crystal	space group	case	functional	heat-capacity-weighted phonon–phonon linewidth in per cent of frequency
NZP-type CaTi4(PO4)6	-	at a temperature of 300 K	ML-r2SCAN	4.33
CsSeO3F	P2_1/c	at a temperature of 300 K	ML-r2SCAN	7.90
PbFCl-type TbOCl	-	at a temperature of 300 K	ML-r2SCAN+U	2.23
BaCu(CO3)F2	Pbcm	at a temperature of 300 K	ML-r2SCAN	3.81
CdAlO3	P-1	at 300 K	ML-r2SCAN+U	2.19
MgZrS3	P2_1/m	at a temperature of 300 K	ML-r2SCAN+rVV10	2.49
Mn3Cr3Ti2O16	P1	at a temperature of 300 K	ML-r2SCAN+U	1.68
MnAl2IO8	Cmmm	at a temperature of 300 K	ML-r2SCAN+U	0.77
Cs6HfAl2S14	P1	at a temperature of 300 K	ML-r2SCAN+rVV10	4.24
Sr3Ga3Ge2NbO14	P321	at a temperature of 300 K	ML-r2SCAN	3.23
Sr2MoO5	Pna2_1	at a temperature of 300 K	ML-r2SCAN	3.37
Sb2TeSe2	C2/m	at a temperature of 300 K	ML-r2SCAN+rVV10	4.78
LiLuZn2Te4	R3m	at a temperature of 300 K	ML-r2SCAN+rVV10	2.11
Na2NpDyN4	P2/m	at a temperature of 300 K	ML-r2SCAN	2.37
Pb2Cu(BO3)2	C2/m	at a temperature of 300 K	ML-r2SCAN	4.58
K2La2Mn2Cu3HS8	Cc	at 300 K	ML-r2SCAN	5.56